Mg(OH)<sub>2</sub>(01-14) surface (#164) by ML-r2SCAN+rVV10 → ionization energy 5.5 eV